Approximate values from a learned model (not first-principles results)

Formula & Space group & Functional & Remark & Result \\
\hline
TaMn7 & I4/mmm & ML-r2SCAN meta-GGA & - & predicted band-gap energy 0.00 eV \\
NdAlO3 (0001) on ZrW2 (111) & - & ML-r2SCAN+rVV10 & this method failed a lab check & work of separation per unit area 2.70 J/m2 \\